Q: What does ML-r²SCAN+rVV10 give for YSc₂Cr₃Te₆ in C2/m?
A: The characteristic Debye temperature Θ is 248 K.

Q: What does ML-r2SCAN meta-GGA give for BaMgTeO₆ in P3̄1c?
A: The phonon band center is 367 cm^-1.

Q: What does ML-r2SCAN meta-GGA give for La₃MgNi₈ in R3m?
A: The Poisson's ratio is 0.355.

Q: What does ML-r²SCANh, of the electrons alone, at long wavelengths give for CdZrO3 in Pm-3m?
A: The birefringence Δn is 0.000.

Q: What does ML-r2SCAN meta-GGA give for SnN in Fm-3m?
A: The largest gap in the phonon spectrum is 32 cm^-1.

Task: estimate the ML-r2SCAN meta-GGA result for ZrPdGa in P6̄2m.
Answer: fraction of daylight transmitted by a 10-nm-thick film 17.4 %

Q: What does ML-DD-r²SCANH with spin-orbit coupling give for SnHfO₄ in Cmmm?
A: The energy by which the lowest direct gap exceeds the band gap with the DD-r2SCANH functional is 0.000 eV.

Task: estimate the ML-r2SCAN meta-GGA result for ZnFe₂GeN₄ in I4̄2m.
Answer: bulk modulus B 181 GPa